# Neural-network predictions for materials that may not exist (not simulated directly)

At the ML-r2SCAN+rVV10, without spin-orbit coupling, over all directions level, Sb2SiS5 (Cc) shows an electron effective mass of 0.83 m0.
At the ML-RPBE level, the (110) surface plane of WAl (P4/nmm) shows a DFT-RPBE adsorption energy E_ads of S of -2.04 eV.
According to ML-HSE06 hybrid DFT, lithium calcium borate (LiCaBO3) (Pbca) (remark: without LO-TO splitting) has an ω_max(Γ) of 1374 cm⁻¹.
According to ML-r2SCAN+rVV10, Ba4ZnSnBi4S13 (P-1) has a shear modulus G of 20.8 GPa.
According to ML-r2SCAN meta-GGA, Mg3In12Sn (P4/mmm) has an estimated bandgap energy of 0.00 eV.
According to ML-r2SCAN+U, Na2Mn4Ag3Te3O21 (Cmm2) has a formation enthalpy of -1.34 eV/atom.
According to ML-r2SCAN+rVV10, Rb6OCl3 (R-3c) has a formation enthalpy of -1.68 eV/atom.
According to ML-r2SCAN meta-GGA, La2TiPd3As4 (P-4m2) has a formation enthalpy of -1.03 eV/atom.
At the ML-r2SCAN+rVV10 with HSE06 band edges level, a Nb3Pt(111)/Li3P(0001) stack (remark: this method failed a lab check) shows an E_c − E_F at the interface of -0.09 eV.
At the ML-r2SCAN+rVV10 level, a two-layer VHI slab (remark: this method failed a lab check) shows an interlayer separation energy of 0.249 J/m^2.
At the ML-DD-RSH-CAM level, substitutional magnesium on the aluminum site (Mg_Al) in YAB (YAl3(BO3)4) (R32) (remark: further charges may be stable) shows a charge-state transition level (0/−1) referenced to the VBM of 2.34 eV.
According to ML-r2SCAN+rVV10 with HSE06 band edges, an AgMg(110) coating on M′-fergusonite-structured YTaO4(010) has an E_c − E_F at the interface of 0.76 eV.